Surrogate-model predictions

[ML-r²SCAN+rVV10] C49 ZrSi2(021)/orthorhombic Ca2Sn(100) (remark: this method failed a lab check: work of separation): interfacial work of separation = 1.19 J/m^2
[ML-r²SCAN+rVV10] trigonal Ti3O(0001)/orthorhombic Ni2Si(001): interfacial work of separation = 4.89 J/m^2
[ML-r²SCAN+rVV10] FeSi-type PdGa(110)/antifluorite K2Te(111) (remark: this method failed a lab check: work of separation): interfacial work of separation = 0.58 J/m^2
[ML-r²SCAN+rVV10] monoclinic Hf2Te(001)/face-centered cubic Al(110): interfacial work of separation = 1.09 J/m^2